Learned estimates of DFT results for real and hypothetical materials.

triclinic PuSiSe4 (P-1, #2)
functional: ML-HSE
predicted E_gap: 1.17 eV

Bi2MnTiO6 (R3)
functional: ML-HSE
predicted E_gap: 3.13 eV

orthorhombic Ni2Zr3O8 (Cmm2, #35)
functional: ML-HSE
predicted E_gap: 4.38 eV

Ba3GeO6 (C2/m)
functional: ML-HSE
predicted E_gap: 4.39 eV

K6CdO4 (P42/nmc)
functional: ML-HSE
predicted E_gap: 2.79 eV

rhombohedral AgIn(SO4)2 (R-3, #148)
functional: ML-DD-r2SCANH with spin-orbit coupling
predicted E_gap: 6.99 eV

orthorhombic ordered Li0.75Rb0.25F (Cmmm, #65)
functional: ML-HSE
predicted E_gap: 9.29 eV

hexagonal Na2Li2Hf5N8 (P63/mmc, #194)
functional: ML-GW (G0W0 from r2SCAN)
predicted E_gap: 2.60 eV

Y10Lu3Bi3O24 (R3)
functional: ML-HSE
predicted E_gap: 4.10 eV

C24H24B2O6 (P-1)
functional: ML-HSE
predicted E_gap: 3.37 eV

monoclinic Na3PtAl3O8 (C2/m, #12)
functional: ML-G0W0 with spin-orbit coupling
predicted E_gap: 5.54 eV

monoclinic MgC2S4·2H2O (C2/c, #15)
functional: ML-HSE
predicted E_gap: 3.92 eV

triclinic Si27H20Br2O3 (P1, #1)
functional: ML-HSE
predicted E_gap: 2.54 eV

cubic Ca4HfSiO8 (F-43m, #216)
functional: ML-HSE
predicted E_gap: 4.81 eV

CuCdZnAlTe4 (C2/c)
functional: ML-HSE06+D3
predicted E_gap: 1.90 eV

Sr2BeZn3As2N2 (Pbam)
functional: ML-HSE
predicted E_gap: 1.30 eV

tetragonal Li3AlO3 (P42/mnm, #136)
functional: ML-HSE
predicted E_gap: 6.30 eV

V3P2Pd3Se4S4 (Imm2)
functional: ML-HSE
predicted E_gap: 0.04 eV

triclinic LaLuInSbTeO10 (P-1, #2)
functional: ML-HSE
predicted E_gap: 4.27 eV

BePbTi2S6 (P21/m)
functional: ML-HSEsol
predicted E_gap: 0.97 eV

orthorhombic Gd6VO12 (Cmmm, #65)
functional: ML-HSE
predicted E_gap: 0.05 eV

triclinic NaAuS4O14 (P-1, #2)
functional: ML-HSE
predicted E_gap: 3.49 eV

triclinic In9Ag3Te4Se8S3 (P-1, #2)
functional: ML-G0W0 with spin-orbit coupling
predicted E_gap: 1.30 eV

monoclinic Cs2LaC5O11N (Pm, #6)
functional: ML-HSE
predicted E_gap: 5.45 eV